## Ba₃SiF [R32]
ML-r2SCAN+rVV10 results
reflectance at 650 nm: 35.1 %

## Cu₅Ga [P6̄2m]
ML-r2SCAN meta-GGA results
reflectance at 650 nm: 82.9 %

## Sc₂Ni₃Ge₅ [Ibam]
ML-r2SCAN meta-GGA results
reflectance at 650 nm: 54.3 %

## Ba₃ZrSc₃Zn₃Pt [P6̄m2]
ML-r2SCAN meta-GGA results
reflectance at 650 nm: 55.9 %

## Ba₄RhCu₂Zn [P6̄m2]
ML-r2SCAN+rVV10 results
reflectance at 650 nm: 52.6 %

## CrIrPd₂ [P4/mmm]
ML-r2SCAN meta-GGA results
reflectance at 650 nm: 69.6 %

## TcPt₂O₄ [I4₁/a]
ML-r2SCAN meta-GGA results
reflectance at 650 nm: 39.3 %

## Li₄Al₃ [P6/mmm]
ML-r2SCAN meta-GGA results
reflectance at 650 nm: 57.3 %

## La₆CuAg₅ [P4̄2c]
ML-r2SCAN meta-GGA results
reflectance at 650 nm: 52.1 %

## Co₈Pd [I4/mmm]
ML-r2SCAN meta-GGA results
reflectance at 650 nm: 67.0 %

## Tc₂CrGe [F4̄3m]
ML-r2SCAN meta-GGA results
reflectance at 650 nm: 59.2 %

## Mg₃Zr₃AlGaPt₂Au₂ [P4mm]
ML-r2SCAN meta-GGA results
reflectance at 650 nm: 55.8 %

## CaIr₄Ga₂Sn₄ [I4̄2m]
ML-r2SCAN meta-GGA results
reflectance at 650 nm: 45.9 %

## Al₇GaGe₁₆Pt₈ [R3̄m]
ML-r2SCAN meta-GGA results
reflectance at 650 nm: 48.6 %

## NaAg₃Cl₆ [Cmmm]
ML-r2SCAN+rVV10 results
reflectance at 650 nm: 19.4 %

## Mg₂Pd₄AuAs₃ [P4̄m2]
ML-r2SCAN meta-GGA results
reflectance at 650 nm: 57.1 %

## Au₂FeSi [Amm2]
ML-r2SCAN meta-GGA results
reflectance at 650 nm: 56.9 %

## MgCuGa₄ [Cmcm]
ML-r2SCAN meta-GGA results
reflectance at 650 nm: 77.9 %

## V4MnGa [P4/mmm]
ML-r2SCAN meta-GGA results
reflectance at 650 nm: 55.8 %

## LuZn₂Fe₃Ag₂Pd [P4mm]
ML-r2SCAN meta-GGA results
reflectance at 650 nm: 63.6 %

## Zr₆Pd₅Cu [P6̄2m]
ML-r2SCAN meta-GGA results
reflectance at 650 nm: 60.5 %

## Au₄In₃Sn₃ [P3m1]
ML-r2SCAN meta-GGA results
reflectance at 650 nm: 76.5 %

## Y₇GeBi₂N₂ [I4/mmm]
ML-r2SCAN+rVV10 results
reflectance at 650 nm: 31.5 %

## NbSn₂MoS₈ [Pmm2]
ML-r2SCAN+rVV10 results
reflectance at 650 nm: 30.6 %